Machine-learning estimates, not calculations

surrogate r2SCAN+rVV10 gives Ti3Al(20-21)/TaN(10-10) [P-62m] a work of separation of 5.2 J/m². surrogate r2SCAN+rVV10 predicts that NiSb2(010)/Cu(100) has a work of separation of 1.9 J/m². surrogate r2SCAN+rVV10 predicts that I-42d CuGaSe2(110) on F-43m ZrCoBi(110) has a work of separation of 1.3 J/m². surrogate r2SCAN+rVV10 predicts that Pm-3m TbMg(100) on Fd-3m ZnGa2O4(100) (remark: this method failed a lab check: work of separation) has a work of separation of 4 J/m². surrogate r2SCAN+rVV10 gives ZnAl2Te4(100)/LaOCl(001) a work of separation of 0.2 J/m². surrogate r2SCAN+rVV10 predicts that IrGe(001)/Au(110) has a work of separation of 2.3 J/m². surrogate r2SCAN+rVV10 predicts that P63/mmc NiAs(10-11) on I4/mmm Y2BiO2(103) has a work of separation of 1.4 J/m². surrogate r2SCAN+rVV10 predicts that Ge(100)/Cu2ZnGeTe4(100) has a work of separation of 1.1 J/m².